A fitted model's guesses for real and hypothetical materials (not first-principles results)

Calculations on tetragonal Au6 Bi1 Zn1 (space group P4/mmm, No. 123) with ML-r²SCAN yield a reflectance at 450 nm of 60.6 %.
Calculations on tetragonal Al4 Ca1 Si5 (space group P4/mmm, No. 123) with ML-r²SCAN yield a reflectance at 450 nm of 61.3 %.
With ML-r²SCAN, we obtain for Pt3CuAs8 (space group R-3) a reflectance at 450 nm of 54.4 %.
Calculations on orthorhombic Mg3 Mo4 Pt1 Si4 (space group Fmmm, No. 69) with ML-r²SCAN yield a reflectance at 450 nm of 49.1 %.
Calculations on hexagonal Al1 Fe2 Hf1 Nb9 Tc3 (space group P63/mmc, No. 194) with ML-r²SCAN yield a reflectance at 450 nm of 58.8 %.
With ML-r²SCAN, we obtain for trigonal Co3 Ge6 Pd13 Rh5 (space group P-3m1, No. 164) a reflectance at 450 nm of 53.4 %.
With ML-r²SCAN, we obtain for monoclinic Ca3 Cr7 Ni4 (space group C2/m, No. 12) a reflectance at 450 nm of 51.3 %.
Calculations on hexagonal Au1 Cr1 Ga1 (space group P63/mmc, No. 194) with ML-r²SCAN yield a reflectance at 450 nm of 52.5 %.
With ML-r²SCAN, we obtain for Cu5Au4Zn2 (space group P2/m) a reflectance at 450 nm of 55.5 %.
Calculations on rhombohedral Co9 Sc2 Ta1 (space group R-3m, No. 166) with ML-r²SCAN yield a reflectance at 450 nm of 56.9 %.
Calculations on hexagonal Ba1 In9 Pt2 (space group P6/mmm, No. 191) with ML-r²SCAN yield a reflectance at 450 nm of 66.5 %.
With ML-r²SCAN, we obtain for tetragonal Cd1 Pt4 Rh4 Tm3 V2 (space group P4mm, No. 99) a reflectance at 450 nm of 54.5 %.
With ML-r²SCAN, we obtain for tetragonal Al2 Y1 Zn1 (space group P4/nmm, No. 129) a reflectance at 450 nm of 58.9 %.
Calculations on orthorhombic Al1 Hf2 Ta3 (space group Cmmm, No. 65) with ML-r²SCAN yield a reflectance at 450 nm of 50.8 %.
With ML-r²SCAN, we obtain for BaZn11Ag (space group C2/m) a reflectance at 450 nm of 76.0 %.
Calculations on tetragonal Fe1 Mg2 Rh4 Y1 (space group P4/mmm, No. 123) with ML-r²SCAN yield a reflectance at 450 nm of 54.2 %.
Calculations on tetragonal Cu1 F3 N3 Pu1 Y2 (space group P4mm, No. 99) with ML-r²SCAN yield a reflectance at 450 nm of 17.0 %.
Calculations on orthorhombic Au2 Ir1 Zn8 (space group Immm, No. 71) with ML-r²SCAN yield a reflectance at 450 nm of 54.2 %.
Calculations on Hf2MgAl (space group Fm-3m) with ML-r²SCAN yield a reflectance at 450 nm of 53.8 %.
With ML-r²SCAN, we obtain for Sr3Rh7Sn2 (space group R-3m) a reflectance at 450 nm of 54.0 %.
Calculations on orthorhombic C4 La8 Ru4 Sn3 Zn1 (space group Immm, No. 71) with ML-r²SCAN yield a reflectance at 450 nm of 44.8 %.
Calculations on tetragonal Ag3 Ba2 In4 Pt1 (space group P-4m2, No. 115) with ML-r²SCAN yield a reflectance at 450 nm of 53.2 %.
Calculations on monoclinic Ac2 P3 Pd2 Sn1 (space group Cm, No. 8) with ML-r²SCAN yield a reflectance at 450 nm of 41.6 %.
Calculations on orthorhombic In4 Pd5 Pt1 (space group Immm, No. 71) with ML-r²SCAN yield a reflectance at 450 nm of 47.0 %.